Values estimated by a neural network for possibly hypothetical materials (not calculations):

We ran ML-HSE06 on SrVOF5 [Pbcm, no. 57] and found that its high-frequency dielectric constant is 2.4.
We ran ML-r²SCAN+rVV10 on CsTb2Ag3Se5 [Cmcm, no. 63] and found that its enthalpy of formation is -1.3 eV atom⁻¹.
We ran ML-r2SCAN on Sc12Ni6Au [Im-3, no. 204] and found that its enthalpy of formation is -0.4 eV atom⁻¹.
We ran ML-r2SCAN on Ba3Bi4SbBr3O10 [P222_1, no. 17] and found that its CBM effective mass is 0.6 m₀.